Estimates, from a fitted model

# ML-estimated atomic volume [Å³]; ML-estimated enthalpy of formation [eV/atom]
EuZn3Ni | 17.9 -0.33
AsIMnS2 (P212121, No. 19) | 25 -0.52
Dy2O9Se3 (P-1, No. 2) | 14.9 -2.1
NdP12Zn4 | 19.1 -0.44
Bi4Mn3O16Rb3 | 15.5 -1.6
C2H7O4N4SBr | 11.1 -0.39
H5PtZr2 | 9.2 -0.58
B5Cl3H5Hf | 14.6 -0.63
RbCd3H8Br7O4 (P21/m) | 19.1 -1.1
CdSbBrO2 | 19.1 -1.3
Sr0.61Pb0.39HfO3 | 13.8 -3.3
HoMgAlGe2 | 21 -0.53
Ba2ClBrO2 | 25 -2.6
H9OsSb7Br2 | 18.9 -0.08
Br5C5Cl3CuN | 24 -0.04
ScAs0.2P0.8 | 19.2 -1.7
CoF6FeH4N | 9.9 -1.7
CuH16N4O6Se2Ti4 | 10.0 -1.1
AlLiO8Te2 | 10.6 -1.8
Li2O7S2 (P-1, No. 2) | 12.0 -1.9
Ca2Ga9Ir3 | 17.2 -0.56
Pt2RbSe3 | 26 -0.64
Cl6N5O5Ru2Ti | 21 -0.78
AsBFNO4Tl4 | 18.3 -1.2
S8Sm3Tc | 21 -1.7
Er10RhY3 | 30 -0.21
Br3CsO8Re6 | 19.1 -1.4
Ag2AsNaO4 | 14.2 -1.2
BrH3C2Se3 | 18.3 0.18
Ca2LiO6Ta | 12.1 -3.0
As6Cd5O25V3 | 13.0 -1.7
Ho2MgPt2 | 21 -1.0